KSrCuBr4 (P21/m) by ML-r2SCAN+rVV10 => average electron effective mass 0.37 m_e
SnZnSbF7 (C2) by ML-r2SCAN meta-GGA => average electron effective mass 1.41 m_e
Tl3Au2CrS6 (C2/m) by ML-r2SCAN+rVV10 => average electron effective mass 0.52 m_e
Cs3LaNb2Cd2O10 (P-3m1) by ML-r2SCAN meta-GGA => average electron effective mass 0.69 m_e
Mg2GaPaO6 (C2221) by ML-r2SCAN+U => average electron effective mass 26.2 m_e
Ba4ZrO6 (I4/mmm) by ML-r2SCAN meta-GGA => average electron effective mass 0.75 m_e
Sr2PdRhO6 (C2/m) by ML-r2SCAN meta-GGA => average electron effective mass 10.7 m_e
Li3ICl2 (P-3m1) by ML-r2SCAN+rVV10 => average electron effective mass 0.44 m_e
Sr4Mn3O10 (Cmce) by ML-r2SCAN meta-GGA => average electron effective mass 11.2 m_e
BiInAl2S6 (C2/c) by ML-r2SCAN+rVV10 => average electron effective mass 0.69 m_e
Ca7Bi2SiO6 (Cmcm) by ML-HSE06 with spin-orbit coupling where it matters, over all directions => average electron effective mass 0.53 m_e
CsAgClF (P63mc) by ML-r2SCAN+rVV10 => average electron effective mass 0.48 m_e
Ba3ZnRuIrO9 (P-3m1) by ML-r2SCAN meta-GGA => average electron effective mass 6.0 m_e
CaZrO3 (Pnma) by ML-r2SCAN, without spin-orbit coupling, over all directions => average electron effective mass 0.82 m_e
C8H10BrN3O2 (Cc) by ML-r2SCAN+rVV10 => average electron effective mass 7.1 m_e
Ba2Pa2O7 (Cm) by ML-r2SCAN meta-GGA => average electron effective mass 18.4 m_e
Ba2NaMgMnAl2P5 (C2/m) by ML-r2SCAN meta-GGA => average electron effective mass 0.52 m_e
Zn2InGaAs2Se2 (P-1) by ML-r2SCAN+rVV10 => average electron effective mass 0.090 m_e
PtSn(NH3)4F6 (Cmce) by ML-r2SCAN+rVV10 => average electron effective mass 1.28 m_e
LaHCl2 (Pmna) by ML-r2SCAN, without spin-orbit coupling, over all directions => average electron effective mass 8.7 m_e
FrCu2IBr2 (P1) by ML-r2SCAN+rVV10 => average electron effective mass 0.32 m_e
MgGa2GeO6 (P1) by ML-HSE06 with spin-orbit coupling where it matters, over all directions => average electron effective mass 0.31 m_e
Rb2NaTiBr6 (C2/m) by ML-r2SCAN+U+rVV10 => average electron effective mass 5.4 m_e
VGa2B2P3O16 (R3) by ML-r2SCAN meta-GGA => average electron effective mass 23.6 m_e
SnSeO3 (C2/m) by ML-r2SCAN+U+rVV10 => average electron effective mass 0.72 m_e
K3Al2As3 (Cmcm) by ML-r2SCAN meta-GGA => average electron effective mass 0.51 m_e
Lu6TcO12 (R-3) by ML-r2SCAN meta-GGA => average electron effective mass 4.2 m_e
Cu3AuS2 (R-3c) by ML-r2SCAN meta-GGA => average electron effective mass 0.39 m_e
CuBeP2O7 (P-1) by ML-r2SCAN meta-GGA => average electron effective mass 23.1 m_e
SrCa2Fe2C6 (Cc) by ML-r2SCAN meta-GGA => average electron effective mass 1.74 m_e
AgAlCl4 (Cmm2) by ML-r2SCAN+rVV10 => average electron effective mass 0.46 m_e
Ca2TiGeO6 (P21/m) by ML-r2SCAN+U => average electron effective mass 1.32 m_e